Approximate values: calculated results with some random noise added.

The table lists the approximate HSE06 binding energy E_b for Fermi level at the host's own trapped hole's level (positive if bound) for Al on In's site next to N on O's site in bixbyite In2O3 (Ia-3) (remark: the host may rearrange around Al_In–N_O(+5); Al_In–N_O(+5) may not be converged; N_O(+5) may not be converged) as 0.74 eV.
As for the vacancy-N pair (V_Al–N_O) in rhombohedral perovskite LAO (remark: the host may rearrange around v_Al(-1)), the binding energy E_b for (N_O–V_Al)[2+] formed from N_O[3+] + V_Al[1-] (positive if bound) with approximate HSE06 comes out at 5.7 eV.
For a Σ3(112) CSL boundary in Cu hosting oxygen in interstitial void no. 1, the approximate r²SCAN (Ansatz, on a learned potential's structure, mesh ang: 32) segregation energy per defect is about -0.88 eV.
[approximate PBE0] The binding energy E_b for (Si_Hf–Ti_Hf)[2-] formed from Si_Hf[1-] + Ti_Hf[1-] (positive if bound) for the Ti-Si pair (Ti_Hf–Si_Hf) in hafnon (hafnium orthosilicate) is 0.06 eV.
The approximate r2SCAN data give the work of separation with slabs frozen at the interface geometry for crystalline MoC on amorphous Al2O3 with 4.5 O/nm² between them (remark: a learned potential made the glass) as 2.00 J m-2.
If approximate r²SCAN+rVV10 with HSE06 band edges is used for the 2D heterostructure phosphorene/HfS2 (remark: this method failed a lab check: barrier for holes), the resulting valence-band offset (HfS2 minus phosphorene) is -1.83 eV.
For reference, the approximate r2SCAN solute-vacancy binding energy (positive = attractive) for Zr migration by the vacancy mechanism in Ag (Fm-3m, fcc, on Ag's site, paired with a vacancy of Ag) is 0.03 eV.
With approximate r2SCAN, the 3D migration energy barrier E_m for Ar_i diffusion in ordered zinc-blende Si0.5Ge0.5 (q = 0) is about 1.84 eV.
In approximate r2SCAN, the E_m in the (1 0 0) plane (upper bound) associated with migration of the Cl_O–V_O pair in θ-aluminum oxide (q = +3) is about 2.28 eV.
